| Crystal | Symmetry | System | Method | Remark | Result |
|---|---|---|---|---|---|
| BaAc2PdO5 | P4/mbm | - | ML-HSE06 | - | estimated E_g 4.1 eV |
| SiPd | Cmcm | (001) face | ML-r²SCAN | - | vacuum work function 4.7 eV |
| Bi | R-3m | dilute Nb solute | ML-r²SCAN+rVV10 | - | heat of solution with respect to the pure elemental solute 2.6 eV |
| Mg7Cd24HgS32 | P-43m | Li(Mg) defect, in the growth that favours it most | ML-r²SCAN with HSE06 band edges | further charges may be stable | formation energy ΔE_f with the Fermi level at the center of the bandgap 0.4 eV |
| Cs5K4ScCu5Au | R32 | - | ML-r²SCAN | - | shear modulus of elasticity 4.0 GPa |
| Sn5O6 | P2/c | - | ML-r²SCAN+rVV10 | - | estimated E_g 1.5 eV |
| film of RhGe on InAlAs2(110) | - | - | ML-r²SCAN with HSE06 band edges | this method failed a lab check | E_c − E_F at the interface 0.6 eV |
| film of Be on AlAs(110) | - | - | ML-r²SCAN | - | areal energy density of the interface 1.9 J m-2 |
| As2Se2S | C2/m | Pt(i) defect | an ML model of the study of a defect (r²SCAN+rVV10, against HSE06's band edges) | further charges may be stable | mid-gap defect formation energy in the most favourable chemical-potential limit 1.7 eV |
| Pt(111)/SnO(001) (litharge structure) | - | - | ML-r²SCAN+rVV10 | this method failed a lab check | separation work 2.3 J m-2 |
| Mg45Zn5Fe | I41/amd | interstitial Zn (Zn(i)) diffusion, path: the easiest | ML-r²SCAN on a learned potential's paths | - | diffusion energy barrier 0.4 eV |
| antimony in tungsten at 600 K | - | - | ML-r²SCAN | - | grain boundary segregation free energy -1.8 eV |
| Cu(111)/ZnTiO3(0001) (ilmenite structure) | - | - | ML-r²SCAN+rVV10 with HSE06 band edges | - | E_c − E_F at the interface 2.2 eV |
| Sr2Zn3Al5 | Ibam | (120) surface | ML-r²SCAN | - | vacuum work function 3.7 eV |
| GeRhTe | P21 | - | ML-r²SCAN | - | hole effective mass 0.5 m_e |
| CuZn3S4 | P-43m | (110) face | ML-r²SCAN | - | E_ad of H using r²SCAN -0.5 eV |
| iron-tungsten-phosphorus metallic glass (80 at.% Fe, 4 at.% W and 16 at.% P) | - | - | ML-r²SCAN | a learned potential made the glass | mass density ρ_m 7.9 g/cm3 |
| Sb3SeBr4Cl3 | P3m1 | - | ML-r²SCAN+rVV10 | - | hole effective mass 2.9 m_e |
| NaCuIr2F11 | Cc | - | ML-r²SCAN | - | electron effective mass 19 m_e |
| film of Ti5Sn3 on GaSb(110) | - | - | ML-r²SCAN with HSE06 band edges | this method failed a lab check | E_c − E_F at the interface 0.3 eV |
| SrY3Si4 | Imm2 | - | ML-r²SCAN+rVV10 | - | E_form -0.8 eV per atom |
| NaTa0.75Sb0.25O3/SrHfO3 interface, (001) orientation, at the in-plane lattice constant of La0.5Bi0.5InO3 | - | - | an ML model of a dielectric-dependent hybrid + spin-orbit coupling | this method failed a lab check | CBO (second layer relative to the first layer) 2.0 eV |
| film of Ti2Pd3 on BeTe(110) | - | - | ML-r²SCAN | - | areal energy density of the interface 0.5 J m-2 |
| CrHf/a-HfO2 | - | - | ML-r²SCAN | a learned potential made the glass | unrelaxed work of separation 3.7 J m-2 |
| AcCrF6 | R-3 | - | ML-DD-r²SCANH with spin-orbit coupling | - | estimated E_g 8.7 eV |
| GeAsO3 | R-3 | (0001) surface | ML-RPBE | - | RPBE adsorption energy of H 1.4 eV |
| Cu3Te4 (2L) | - | - | ML-r²SCAN+rVV10 | this method failed a lab check | work of adhesion (W_ad) 0.45 J m-2 |
| RbTbSe2(0001)/AgAlTe2(101) | - | - | ML-r²SCAN+rVV10 | this method failed a lab check | ideal work of separation (W_sep) 0.2 J m-2 |
| K2PdCl6(100) covered by V2MoO8(010) | - | - | ML-r²SCAN+rVV10 with HSE06 band edges | - | VBO (film relative to the substrate) -0.6 eV |
| Co2CrO5 | C2/c | (011) surface | ML-r²SCAN+U | - | IP 6.4 eV |
| HgAl2S4 | P-42c | - | ML-r²SCAN+rVV10 | - | electron effective mass 0.3 m_e |
| amorphous Ho2O3 on monolayer WS2 | - | - | ML-r²SCAN with hybrid band edges | a learned potential made the glass; this method failed a lab check; 4f levels left out | conduction-edge offset (barrier for electrons) 2.9 eV |